* Fe4SiBi5SbAs2 [No. 149]: ML-r²SCAN bulk modulus B 53 GPa
* Sr2Si2Ir5Rh2 [P4/mmm]: ML-r²SCAN bulk modulus B 167 GPa
* BaAcLaH8 (barium actinium lanthanum hydride) [No. 59]: ML-r2SCAN+rVV10 bulk modulus B 49 GPa
* intermetallic VZnAg12Pd2 [No. 123]: ML-r²SCAN bulk modulus B 112 GPa